These calculated values have been blurred a little, so none is exact

monoclinic HfO2, In on Hf's site next to interstitial H | approximate HSE06 | binding energy, neutral complex from neutral partners: 5.26 eV
hexagonal La2O3, complex of Si on the La sublattice and N on the O sublattice at nearest-neighbour separation | approximate HSE06 (remark: N_O–Si_La(+5) may not be converged; N_O(+4) may not be converged) | energy gain upon N_O(+4) + Si_La(+1) → N_O–Si_La(+5): 0.79 eV
bixbyite In2O3, nearest-neighbor pair of interstitial O and Hf in place of one In atom | approximate HSE06 | binding energy (positive if they attract) (Hf_In(+1) + O_i(+1) → Hf_In–O_i(+2)): 0.34 eV
tetragonal SrTiO3 (I4/mcm), V_Sr vacancy paired with an extra, interstitial H atom | approximate HSE06 (remark: sensitive to the host's soft mode; the perfect host can distort, which the reference lacks; the host may rearrange around v_Sr(0)) | binding energy for all-neutral constituents: 3.89 eV